* Zr2MoPt (space group P4/mmm): ML-r²SCAN plasma frequency ωp 4.8 eV